Crystal, Space group, Theory, Hole density of states mass [m_e]
BaCaTl₂ZnPI₅, #1, ML-r2SCAN+rVV10, 1.87
CsThF5, I4/mmm, ML-DFT (r2SCAN), 11.6
Mn(SeO₄)F, #11, ML-r2SCAN+U, 4.9
Rb₂SiCl₂F₄, #139, ML-r2SCAN+rVV10, 10.1
TlSe2O6, R3, ML-r2SCAN+rVV10, 9.3
ClI, #2, ML-r2SCAN+rVV10, 3.15
K8Cr4UO18(PO3)2, P-1, ML-DFT (r2SCAN), 17.1
C16H16NaN2O10, P-1, ML-r2SCAN+rVV10, 9.8
Mn₂RuF₈, #12, ML-DFT (r2SCAN), 9.8
C₄H₈Cl₃MgN, #36, ML-r2SCAN+rVV10, 7.8
C₁₅H₉I₃N₂O₄S, #2, ML-r2SCAN+rVV10, 5.9
AgTcO₂F₄, #148, ML-r2SCAN+rVV10, 19.9
Cu₆IrO₈Br, #225, ML-DFT (r2SCAN), 5.2
NaNbO₃, #143, ML-DFT (r2SCAN), 12.9
Ac2FeScO6, C2/m, ML-r2SCAN+U, 3.77
NaLaWBr₄(SeBr₄), #82, ML-DFT (r2SCAN), 5.6